formula  symmetry  case  method  result
monoclinic Fe2CoAl4  C2/m  (001) surface plane  ML-RPBE  RPBE adsorption energy of C 2.37 eV
orthorhombic TiCoNi2  Amm2  (001) surface plane  an ML model of the study of adsorption in HSE06 (starting from r²SCAN+rVV10's structures)  DFT-HSE06 adsorption energy of atomic sulfur -2.66 eV